# Output of a DFT surrogate for known or invented materials (not calculations)

Calculations on the trigonal ZrSe2(0001)/hexagonal Sr3GaN3(0001) heterointerface with ML-r2SCAN+rVV10 with HSE06 band edges yield a valence-band offset (ZrSe2 minus Sr3GaN3) of -0.14 eV. With ML-r2SCAN+rVV10 with HSE06 band edges, we obtain for Fd-3m Ge(100) on P21/m V2O5(001) a valence-band offset (Ge minus V2O5) of 2.42 eV. Calculations on the tetragonal LaOBr(001)/cubic GeTe(110) heterointerface with ML-r2SCAN+rVV10 with HSE06 band edges yield a valence-band offset (LaOBr minus GeTe) of -3.29 eV. With ML-r2SCAN+rVV10 with HSE06 band edges, we obtain for the cubic Si(111)/tetragonal BiOBr(001) heterointerface a valence-band offset (Si minus BiOBr) of 2.64 eV. With ML-r2SCAN+rVV10 with HSE06 band edges, we obtain for the cubic KCl(100)/monoclinic Ta2O5(100) heterointerface a valence-band offset (KCl minus Ta2O5) of 0.50 eV. With ML-r2SCAN+rVV10 with HSE06 band edges, we obtain for F-43m GaAs(110) on F-43m ZnTe(110) a valence-band offset (GaAs minus ZnTe) of 0.30 eV. Calculations on the cubic ZrO2(110)/cubic RbCl(100) heterointerface with ML-r2SCAN+rVV10 with HSE06 band edges yield a valence-band offset (ZrO2 minus RbCl) of 1.25 eV. Calculations on the tetragonal MgF2(110)/orthorhombic SiSe2(110) heterointerface with ML-r2SCAN+rVV10 with HSE06 band edges yield a valence-band offset (MgF2 minus SiSe2) of -5.05 eV. Calculations on the orthorhombic BeSiN2(010)/hexagonal SrCuAs(10-10) heterointerface with ML-r2SCAN+rVV10 with HSE06 band edges yield a valence-band offset (BeSiN2 minus SrCuAs) of -3.52 eV. With ML-r2SCAN+rVV10 with HSE06 band edges, we obtain for Pnma SrZnO2(100) on R-3m YOF(01-12), fit 2 a valence-band offset (SrZnO2 minus YOF) of 1.89 eV. Calculations on the orthorhombic PbZrO3(001)/tetragonal XeF2(101) heterointerface with ML-r2SCAN+rVV10 with HSE06 band edges yield a valence-band offset (PbZrO3 minus XeF2) of 2.23 eV. With ML-r2SCAN+rVV10 with HSE06 band edges, we obtain for the cubic KBr(100)/rhombohedral Ga2O3(01-12) heterointerface a valence-band offset (KBr minus Ga2O3) of 0.21 eV.